## kesterite Ag₂ZnSiSe₄, neutral vacancy on the zinc sublattice (V_Zn), Zn-rich
ML-r²SCAN results
formation energy: 2.78 eV

## Zn2W3O8 (space group R3m), neutral W vacancy, W-rich
ML-r²SCAN results
formation energy: 3.21 eV

## tetragonal Pt₁₁Y₆ (space group I4/mmm, No. 139), neutral vacancy on the platinum sublattice (V_Pt), Pt-rich
ML-r²SCAN results
formation energy: 0.55 eV

## orthorhombic Ga₂GeO₄ (space group Cmc2₁, No. 36), neutral vacancy on the oxygen sublattice (V_O), O-rich
ML-r²SCAN results
formation energy: 3.75 eV

## rhombohedral HgInAsTe (space group R3m, No. 160), neutral vacancy on the tellurium sublattice (V_Te), Te-rich
ML-r²SCAN results
formation energy: 1.43 eV

## orthorhombic Zn₃WN₄ (space group Pmn2₁, No. 31), neutral vacancy on the nitrogen sublattice (V_N), N-rich
ML-r²SCAN results
formation energy: 3.30 eV

## tetragonal Hf₂CuIn (space group I4/mmm, No. 139), neutral vacancy on the indium sublattice (V_In), In-rich
ML-PBEsol results
formation energy: 2.62 eV

## orthorhombic Bi₂₄Nb₂O₄₁ (space group P222, No. 16), neutral vacancy on the oxygen sublattice (V_O), O-rich
ML-r²SCAN results
formation energy: 2.79 eV

## monoclinic LaTaO₄ (space group P2/c, No. 13), neutral vacancy on the tantalum sublattice (V_Ta), Ta-rich
ML-r²SCAN results
formation energy: 14.93 eV

## tetragonal Ru₃Pt₃Ga₁₀ (space group P4̄n2, No. 118), neutral vacancy on the gallium sublattice (V_Ga), Ga-rich
ML-r²SCAN results
formation energy: 1.62 eV

## monoclinic Zn₂PtO₄ (space group Cm, No. 8), neutral vacancy on the platinum sublattice (V_Pt), Pt-rich
ML-r²SCAN results
formation energy: 5.11 eV

## rhombohedral Ti₅Al₂N₃ (space group R3̄m, No. 166), neutral vacancy on the nitrogen sublattice (V_N), N-rich
ML-r²SCAN results
formation energy: 4.08 eV

## monoclinic Ba₂SrIrO₆ (space group C2/m, No. 12), neutral vacancy on the iridium sublattice (V_Ir), Ir-rich
ML-r²SCAN results
formation energy: 8.86 eV

## Al5Sb3Se3 (space group Pmm2), neutral Al vacancy, Al-rich
ML-r2SCAN+rVV10 results
formation energy: 2.48 eV

## trigonal N₂GeTe₂ (space group P3m1, No. 156), neutral vacancy on the tellurium sublattice (V_Te), Te-rich
ML-r2SCAN+rVV10 results
formation energy: 0.25 eV

## BaNb4O6 (space group P4/mmm), neutral Ba vacancy, Ba-rich
ML-r²SCAN results
formation energy: 3.99 eV